KNbO₃ (010) [Amm2]/Cu₂O (111) [Pn3̄m] interface by ML-r2SCAN+rVV10 with HSE06 band edges => ΔEv (film relative to the substrate) -2.60 eV
P-3m1 CaO2H2(0001) on P4mm BaTiO3(110) by ML-r2SCAN+rVV10 with HSE06 band edges => ΔEv (film relative to the substrate) -0.49 eV